Properties predicted by machine learning for materials that may not exist:

We ran ML-HSE06 on amorphous Sb27Ga10Se63 (remark: a learned potential made the glass) and found that its estimated E_g excluding tail states is 1.80 eV.
We ran ML-HSE06 on ScBO3 in #14 and found that its estimated VBM–CBM gap is 6.36 eV.